At the ML-DFT (r2SCAN) level, the (10-14) surface of Cu8Ru8O27 (R3m) shows a surface energy σ of 1.3 J m-2.
At the ML-r2SCAN+rVV10 level, ZnIn2Se4 (Fd-3m) shows an enthalpy of formation of -0.7 eV/atom.
According to ML-DFT (r2SCAN), a neutral Ta vacancy defect in trigonal Ta2Si4O13 (P321) (Ta-rich) has a formation energy of 16.5 eV.
At the ML-r2SCAN+rVV10 level, the (10-13) facet of hexagonal calcium monotelluride (CaTe) (P63/mmc) shows a surface energy σ of 0.7 J m-2.
According to ML-hybrid DFT (HSE06), amorphous Si61Al35Ta4 oxide (remark: a learned potential made the glass) has an estimated Eg (with band tails) of 5.6 eV.
At the ML-r2SCAN with HSE06 band edges level, a Mg-for-Al substitution in hexagonal aluminium antimonide (AlSb) (P63mc) (remark: further charges may be stable) shows a (-1/0) CTL above the VBM of 0.0 eV.
At the ML-DFT (r2SCAN) level, amorphous In61W20Hf19 oxide (remark: a learned potential made the glass) shows a DC dielectric constant of 17.
According to ML-HSE06 + SOC, an Al0.6875Ga0.3125As0.375P0.625/In0.375Al0.125Ga0.5As heterostructure, (001) orientation, at the in-plane lattice constant of Al0.8125Ga0.1875P (remark: this method failed a lab check) has an electron barrier from the first layer into the second layer of 0.0 eV.
According to ML-DFT (PBEsol), monoclinic SrLa4SiTeRh (Pm) has a room-temperature resistivity of 167 μΩ·cm.
According to ML-hybrid DFT (HSE06), a Ga self-interstitial in orthorhombic InGa2As3 (Cmc21) (remark: further charges may be stable) has a (0/+1) CTL above the VBM of 1.1 eV.
According to ML-r2SCAN+U, monoclinic YW2MoO8 (P2/c) has an effective hole mass of 6 mₑ.
According to ML-DFT (r2SCAN), MnSi on AlGaN2(10-10) has an interfacial energy σ of 2.8 J m-2.
At the ML-DFT (r2SCAN) level, Se in Ag at 450 K shows a grain boundary segregation free energy of -0.3 eV.
At the ML-r2SCAN+rVV10 with HSE06 band edges level, antisite S on the Zn sublattice in hexagonal zinc monosulfide (ZnS) (P63mc) (remark: further charges may be stable) shows a (0/+1) CTL above the VBM of 0.7 eV.
At the ML-DFT (r2SCAN) level, amorphous Zr-La-Ge-B (21 at.% La, 14 at.% Ge and 9 at.% B, balance Zr) (remark: a learned potential made the glass) shows an E_form of -0.2 eV/atom.
According to ML-DFT (r2SCAN), monoclinic Ti4V12Zn3CdIr20 (Pm) has an enthalpy of formation of -0.6 eV/atom.
At the ML-DFT (r2SCAN) level, tetragonal Mn8IrPt7 (I4/mmm) shows an estimated energy gap of 0.0 eV.
At the ML-hybrid DFT (HSE06) level, triclinic La6CdO4(PO4)4 (P-1) shows an ε∞ of 3.3.
According to ML-r2SCAN+rVV10, hexagonal TaS2(0001) grown on B2AsP(100) [P-4m2] [zincblende (110)] (remark: this method failed a lab check) has an interfacial work of separation of 0.6 J m-2.
At the ML-r2SCAN+rVV10 level, tetragonal Bi9Sb5O5 (P4/n) shows an intraband plasma frequency of 2.2 eV.
According to ML-hybrid DFT (HSE06), rhombohedral TlNbI3Br3 (R3) has an estimated energy gap of 1.5 eV.
At the ML-DFT (r2SCAN) level, a neutral N vacancy defect in monoclinic Ba3CaMgSi2N6 (Cm) (N-rich) shows a formation energy of 3.5 eV.
According to ML-r2SCAN+rVV10, the Au(001)–La2SiO5(−101) interface (remark: this method failed a lab check) has an interfacial work of separation of 0.8 J m-2.
At the ML-r2SCAN+rVV10 with HSE06 band edges level, single-layer antimonene on a HfN(100) electrode (remark: this method failed a lab check) shows an electron Schottky barrier of 0.6 eV.
According to ML-r2SCAN+rVV10, cubic NaF(100) grown on monoclinic Y2GeO5(20-1) (remark: this method failed a lab check) has an interfacial work of separation of 0.6 J m-2.
At the ML-DFT (r2SCAN) level, tetragonal Sc4In3Ga9O12 (I4mm) shows an αV/3 at 300 K of 10 ppm/K.
At the ML-DFT (r2SCAN) level, amorphous Ge35C28Ti24Ta13 oxide (remark: a learned potential made the glass) shows a DC dielectric constant of 9.
At the ML-DFT (r2SCAN) level, amorphous Zn-Ba-O (cation ratio Zn:Ba = 82:18) (remark: a learned potential made the glass) shows a DC dielectric constant of 13.
According to ML-r2SCAN+rVV10 with HSE06 band edges, cubic ZnAl2O4(110)/wurtz-stannite Cu2HgSiS4(110) has a hole barrier from the film into the substrate of -2.5 eV.
At the ML-DFT (r2SCAN) level, monoclinic Ca4O(AsO4)2 (P21) shows a static k value of 10.
At the ML-hybrid DFT (HSE06) level, monoclinic Ca2CrPaO6(10-1) (P21/c) (from the bulk band edges) shows an ionization energy of 5.9 eV.
At the ML-r2SCAN+rVV10 with HSE06 band edges level, monoclinic SrNb2O6(010)/hexagonal GaS(0001) shows a hole barrier from the film into the substrate of -1.6 eV.